Note: every value here is a machine-learned estimate of the named method's result; none was calculated or measured. Some random noise has been added.

If you need the neutral-state binding energy for interstitial Hf with Pt substituting for In as its nearest neighbour in bixbyite In2O3, ML-predicted HSE06 gives 1.27 eV.
The ML-predicted HSE06 data give the defect-pair binding energy for the Se_O substitutional defect and Si occupying one Ge site in adjacent positions in the quartz-type GeO2 lattice (remark: all defects neutral) as 0.2 eV.
The pair binding strength (energy by which the neutral pair lies below its separate neutral constituents) obtained with ML-predicted HSE06 for a pair of adjacent defects in anatase TiO2 comprising the Br-on-O substitution and one Ti atom in an interstitial position is about -0.8 eV.
With ML-predicted HSE06, the neutral-pair binding energy for an extra Fe atom between lattice sites taken up by a vacancy left by a missing O atom in MgO (Fm-3m) is 4.0 eV.
Turning to Mg at a site normally held by In directly beside the H_i defect in InGaZnO4 (P2/m), the ML-predicted HSE06 pairing energy (isolated neutral defects minus neutral pair, positive if bound) amounts to 2.86 eV.
Within ML-predicted HSE06, the pair stabilization energy (energy saved by combining two neutral defects into a neutral complex) for the first-neighbour pair formed by an interstitial Pt atom and S occupying one O site in tetragonal SrTiO3 comes to about 0.55 eV.
For the Ag-on-Sr substitution in the first coordination shell of an interstitial N atom in SrTiO3, ML-predicted HSE06 gives the binding energy (neutral pair relative to its separate neutral parts, positive if bound) as 0.9 eV.
We report the ML-predicted HSE06 pairing energy (isolated neutral defects minus neutral pair, positive if bound) for Si at a site normally held by O immediately neighbouring an extra Sc atom between lattice sites in quartz-type GeO2 as 2.5 eV.
The ML-predicted HSE06 value of the pair binding energy (energy of the isolated neutral defects minus that of the neutral pair) for the 1NN complex of a single Fe interstitial with the Ru_Hf substitutional defect in monoclinic HfO2 is 5.28 eV.
